Within ML-r2SCAN meta-GGA, NbAlIrZn (space group F4̄3m) is found to have a r.m.s. Fermi speed of 4.21 ×10⁵ m/s.

Within ML-r2SCAN meta-GGA, Y₂Co₂Ni₃ (space group C2/m) is found to have a ρ × λ (best axis) of 16.6 ×10⁻¹⁶ Ω m².

La₈Bi₃SbTe₄ (space group R3̄m) was studied in ML-r2SCAN+rVV10, where its ⟨ε2^inter⟩ (800–2500 nm) equals 0.1.

Within ML-r2SCAN meta-GGA, Mo₅₆Zr₂₄P₂₀ metallic glass (remark: a learned potential made the glass) is found to have an average coordination number Z of 12.1.